Task: estimate the ML-HSE06 result for V₂PBr₅ in P1, no. 1.
Answer: ferromagnetic stabilization energy relative to the lowest competing magnetic order -21 meV per magnetic atom

Task: estimate the ML-r2SCAN result for OIr₄Si₂ in P4₂/mnm, no. 136.
Answer: net magnetization 0.000 μB/atom

Task: estimate the ML-HSE06 result for Sr₂InTaSe₆(001) in C2/m, no. 12 (from the bulk band edges).
Answer: conduction band minimum below the vacuum level 4.38 eV

Task: estimate the ML-r²SCAN+rVV10 result for Cs₇K₂Mg₈Br₂₅ in Pnma, no. 62 (temperature: 300 K).
Answer: cutoff frequency for 90% of the phonon heat transport 107 cm-1

Q: What does ML-r2SCAN give for Ca₂SrN₂ in I4/mmm, no. 139?
A: The ratio of bulk modulus to shear modulus is 1.95.

Q: What does ML-r2SCAN give for LaMgSn₄ in F4̄3m, no. 216?
A: The isochoric specific heat capacity (298 K) is 0.228 kJ/(kg K).

Task: estimate the ML-r2SCAN result for Zr₉ScTaAl₆ in Imm2, no. 44.
Answer: absorptive part of the interband relative permittivity at 2 eV 21.6

Q: What does ML-r2SCAN give for MgCd₃O₄ in Cm, no. 8?
A: The maximum longitudinal piezoelectric stress coefficient is 1.36 C m⁻².

Q: What does ML-r²SCAN+rVV10 shifted to the HSE06 gap give for C₈H₆O₅Co in C2/c, no. 15?
A: The lowest photon energy with direct absorption coefficient α_dir ≥ 1 μm⁻¹ is 3.77 eV.

Task: estimate the ML-r²SCAN with HSE06's shift result for non-crystalline B₄₅.₅O₂₇.₃N₂₇.₃ (remark: a learned potential made the glass; this method failed a lab check).
Answer: refractive index n at λ = 633 nm 1.684

Q: What does ML-r2SCAN give for GeRhPtGa in I-4m2?
A: The light transmittance τv of a 10 nm layer is 20.4 %.

Q: What does ML-r²SCAN+rVV10 give for Ta₃MoPS₇ in F4̄3m, no. 216?
A: The current spin polarization is -7 %.